Estimates from a network trained on simulations for possibly hypothetical materials (not first-principles results):

Ag3AcAl2Se6 (space group Imm2); ML-r2SCAN+rVV10; hole eff. mass 0.71 mₑ
CoPd3Se4 (space group P42/m); ML-r2SCAN+rVV10 (remark: without LO-TO splitting); highest optical phonon frequency at Γ 278 cm^-1
ScY$_{3}$O$_{6}$ (space group Ia-3), carbon at the oxygen position (CO); ML-DFT-HSE06 (remark: further charges may be stable); acceptor level (0/-1) above E$_{v}$ 3.32 eV
cadmium diphosphide (space group P4$_{3}$2$_{1}$2), carbon at the phosphorus position (CP); ML-DD-RSH-CAM (remark: further charges may be stable); acceptor level (0/-1) above E$_{v}$ 0.64 eV
amorphous Bi$_{45}$Sb$_{10}$Te$_{45}$ (at.%); ML-r2SCAN+rVV10 (remark: a learned potential made the glass); formation energy -0.07 eV atom⁻¹
In0.3125Ga0.6875N/ZnO on Mg0.125Zn0.875O(10−10); ML-HSE06 with spin–orbit coupling (remark: this method failed a lab check); hole barrier from In$_{0.3125}$Ga$_{0.6875}$N into ZnO 0.20 eV
aluminum (space group I4$_{1}$/amd), Si at infinite dilution; ML-DFT-r2SCAN; dissolution energy from the elemental solute 0.62 eV
SnSr$_{2}$Se$_{4}$(110) slab (space group Ama2); ML-r2SCAN+rVV10; ionisation energy 6.27 eV
Al$_{6}$Mn$_{2}$MgO$_{12}$ (space group I4$_{1}$/amd), neutral vacant oxygen site (VO), O-rich; ML-r2SCAN+U; ΔE$_{f}$ 6.67 eV
PtMn$_{3}$ (space group Cmm2); ML-DFT-r2SCAN; ω$_{p}$ 3.01 eV
HgY$_{4}$S$_{2}$ (space group Cmcm); ML-DFT-r2SCAN; bulk resistivity at room temperature 83 micro-ohm cm
In$_{0.1875}$Al$_{0.1875}$Ga$_{0.625}$As/Al$_{0.375}$Ga$_{0.625}$As$_{0.8125}$Sb$_{0.1875}$ on Ge$_{0.90625}$Sn$_{0.09375}$(110); ML-HSE06 with spin–orbit coupling (remark: this method failed a lab check); electron barrier from In$_{0.1875}$Al$_{0.1875}$Ga$_{0.625}$As into Al$_{0.375}$Ga$_{0.625}$As$_{0.8125}$Sb$_{0.1875}$ 0.33 eV